1. Au6TiIn in P4/mmm: ML-DFT (r2SCAN) square root of the mean-square Fermi velocity 4.4 ×10⁵ m/s
2. Ti2GaAl2 in P4/m, no. 83: ML-DFT (r2SCAN) L* 76
3. C3Cu3(BO3)4 in P63/m: ML-r2SCAN + SOC CB spin splitting 0 meV
4. KIn2SiAs in Pnma, no. 62: ML-r2SCAN+rVV10 magnetic moment per atom 0.00 Bohr magnetons per atom
5. ZrMo2 in Fd-3m, neutral Zr vacancy, Zr-rich: ML-DFT (r2SCAN) change in net magnetisation 0.0 μB
6. Co9Cu in P4/nmm, no. 129: ML-DFT (r2SCAN) mean sound speed 3.5 km s⁻¹
7. MgCdTe2 in P3m1, Y on Mg's site, in the growth that favours it most: ML-r2SCAN+rVV10 with HSE06 band edges (remark: further charges may be stable) ΔEf(q = 0) with the Fermi energy at the VBM 1.7 eV
8. Na2PtH4 in I4/mmm, no. 139, at 300 K: ML-DFT (r2SCAN) volumetric heat capacity at constant volume 1.8 MJ/(m³ K)